Calculated results with some random noise added

approximate r2SCAN predicts that diffusion of silicon-site oxygen via silicon vacancies in diamond-cubic Si [Fd-3m] (q=0, unpaired electrons: 2) (remark: If the spin changes on the way, to 0 unpaired electrons, the barrier in r2SCAN could be as low as 1.97 eV; If the spin changes on the way, to 0 unpaired electrons, the barrier in HSE06 could be as low as 2.16 eV; In r2SCAN, in the smaller cell, this record's own spin lies at only 1.89 eV at the highest saddle of the path with 0 unpaired electrons) has a migration barrier (in all three dimensions) of 1.79 eV.
approximate HSE06 predicts that diffusion of magnesium-site calcium via magnesium vacancies in rocksalt MgO [Fm-3m] (q=-2) has a migration barrier (in all three dimensions) of 1.92 eV.
approximate HSE06 predicts that phosphorus diffusing interstitially in rutile SnO₂ [P4₂/mnm] (q=+3) (remark: At the lowest form or the saddle a carrier is only weakly bound, and spreads over much of the supercell) has a migration barrier (along [0 0 1]) of 1.85 eV.
approximate r2SCAN predicts that tungsten diffusing interstitially in ordered crystalline InGaZnO₄ [P2/m] (q=+4) (remark: In r2SCAN a form with the displaced host atom further from the guest, or the host further rearranged, lies up to 0.8 eV below the lowest compact form) has a migration barrier (along [0 1 0]) of 1.66 eV.
approximate r2SCAN gives N migration by the interstitial mechanism in Ta [Im-3m] (bcc) a migration barrier (in all three dimensions) of 1.9 eV.
approximate r2SCAN gives In migration by the vacancy mechanism in Al [Fm-3m] (fcc, on Al's site, paired with a vacancy of Al) a migration barrier (in all three dimensions) of 1.12 eV.
approximate r2SCAN gives fluorine diffusing interstitially in fluorite-type CoSi₂ [Fm-3m] (remark: The final single points moved r2SCAN's barrier by -0.30 eV, so it depends on the k-points, or on which electronic state a run finds) a migration barrier (in all three dimensions) of 1.44 eV.
approximate r2SCAN predicts that Au migration by the interstitial mechanism in InGaAs2 [P-4m2] (ordered zinc-blende, charge +1) has a migration barrier (within the (0 0 1) plane) of 0.64 eV.
approximate r2SCAN predicts that magnesium diffusing interstitially in hexagonal La₂O₃ [P-3m1] (q=+2) (remark: The lowest form's or the saddle's largest moves, in the smaller cell and then in HSE06, add up to over 0.8 Å, so HSE06's value is less sure) has a migration barrier (within the (0 0 1) plane) of 1.04 eV.
approximate r2SCAN predicts that diffusion of titanium-site indium via titanium vacancies in anatase TiO₂ [I4₁/amd] (q=-5) (remark: The guest and the vacancy have formal charges of one sign, so they may repel, and be kept together only by the definition) has a migration barrier (along [0 1 0]) of 2.07 eV.
approximate r2SCAN predicts that Sb migration by the interstitial mechanism in ZnTe [F-43m] (zinc-blende, charge -1) (remark: The final single points moved r2SCAN's barrier by +0.14 eV, so it depends on the k-points, or on which electronic state a run finds) has a migration barrier (in all three dimensions) of 0.2 eV.
approximate r2SCAN gives silver diffusing interstitially in rutile GeO₂ [P4₂/mnm] (q=+2, unpaired electrons: 1) a migration barrier (along [0 0 1]) of 0.15 eV.